These calculated values have been blurred a little, so none is exact

When Cu diffusing interstitially in zircon-type HfSiO₄ (+2 charge state, unpaired electrons: 1) is calculated with approximate r²SCAN, the migration barrier height along [0 0 1] is 0.15 eV.
When Cl diffusing interstitially in zinc-blende ZnS (+1 charge state) is calculated with approximate r²SCAN, the migration barrier for 3D percolation is 0.51 eV.
When Mn diffusing interstitially in 3C-SiC (+2 charge state, unpaired electrons: 5) is calculated with approximate r²SCAN, the migration barrier for 3D percolation is 2.54 eV.
We ran approximate HSE on Ca diffusing interstitially in zinc-blende InP (+2 charge state) and found that its migration barrier for 3D percolation is 1.39 eV.
When Al-vacancy-assisted migration of Al-site Ga in corundum Al₂O₃ (-3 charge state) is calculated with approximate r²SCAN, the migration barrier for 3D percolation is 1.97 eV.
When B diffusing interstitially in zinc-blende GaP (-1 charge state) is calculated with approximate HSE, the migration barrier for 3D percolation is 0.6 eV.
When Mg migration by the interstitial mechanism in Si2N2O (space group Cmc21) (orthorhombic, charge +2) is calculated with approximate r²SCAN, the migration barrier height along [0 0 1] is 0.29 eV.
We ran approximate HSE on W diffusing interstitially in anatase TiO₂ (+4 charge state) and found that its migration barrier for 3D percolation is 2.4 eV.
We ran approximate HSE on Fe diffusing interstitially in hexagonal BN (+1 charge state, unpaired electrons: 3) and found that its E_m in the (0 0 1) plane is 0.44 eV.
We ran approximate r²SCAN on Ti diffusing interstitially in wurtzite BeO (+2 charge state, unpaired electrons: 2) and found that its E_m in the (0 0 1) plane is 1.24 eV.
When Ta diffusing interstitially in monoclinic HfO₂ (+5 charge state) is calculated with approximate r²SCAN, the migration barrier height along [1 0 1] is 2.12 eV.
When Sb diffusing interstitially in rhombohedral TaLiO₃ (+5 charge state) is calculated with approximate r²SCAN, the E_m in the (0 0 1) plane is 3.91 eV.
We ran approximate r²SCAN on Pt diffusing interstitially in zinc-blende ZnTe (neutral) and found that its migration barrier for 3D percolation is 1.47 eV.
We ran approximate HSE on Br diffusing interstitially in bixbyite In₂O₃ (+1 charge state) and found that its migration barrier for 3D percolation is 1.11 eV.
We ran approximate r²SCAN on He diffusing interstitially in bcc Nb and found that its migration barrier for 3D percolation is 0.6 eV.
We ran approximate r²SCAN on Y migration by the vacancy mechanism in SnO2 (space group P42/mnm) (rutile, on Sn's site, paired with a vacancy of Sn, charge -5) (remark: r2SCAN's barrier changed by -0.40 eV from the smaller supercell to the larger, so it may not be converged in the cell's size; The guest and the vacancy have formal charges of one sign, so they may repel, and be kept together only by the definition) and found that its migration barrier for 3D percolation is 2.79 eV.
When Ga-vacancy-assisted migration of Ga-site La in wurtzite GaN (-3 charge state) is calculated with approximate HSE, the E_m in the (0 0 1) plane is 2.89 eV.
When Ni diffusing interstitially in rock-salt MgO (neutral) is calculated with approximate r²SCAN, the migration barrier for 3D percolation is 0.57 eV.
We ran approximate HSE on Be diffusing interstitially in rhombohedral AlLaO₃ (+2 charge state) and found that its migration barrier for 3D percolation is 1.01 eV.
When Mo diffusing interstitially in α-quartz GeO₂ (+2 charge state, unpaired electrons: 2) is calculated with approximate r²SCAN, the migration barrier height along [0 0 1] is 1.65 eV.
When Pd diffusing interstitially in bulk 2H-MoS₂ (neutral) is calculated with approximate r²SCAN, the E_m in the (0 0 1) plane is 0.97 eV.
We ran approximate r²SCAN on H diffusing interstitially in wurtzite AlN (-1 charge state) and found that its migration barrier height along [0 0 1] is 1.68 eV.
We ran approximate r²SCAN on Cr diffusing interstitially in zircon-type ZrSiO₄ (+3 charge state, unpaired electrons: 3) and found that its migration barrier height along [0 0 1] is 1.88 eV.
When In diffusing interstitially in bixbyite Sc₂O₃ (+3 charge state) is calculated with approximate r²SCAN, the migration barrier for 3D percolation is 1.8 eV.